Surrogate-model predictions

ML-estimated r²SCAN+rVV10 gives a Sm(0001)/ZrTe(10-11) junction an ideal work of separation of 2.2 J/m2.
ML-estimated r²SCAN+rVV10 gives a NbIr3(110)/CuAl(11-2) junction an ideal work of separation of 4.9 J/m2.